Estimated by a model fitted to DFT

| Formula | Method | Remark | Work of separation [J/m²] |
|---|---|---|---|
| TaB2(10-11) (P6/mmm) deposited on HfB2(10-11) (P6/mmm) | ML-r2SCAN+rVV10 | - | 5.65 |
| ZrC(110)/Ta(110) interface | ML-r2SCAN+rVV10 | this method has passed no lab check, and failed one on pairs that react | 4.87 |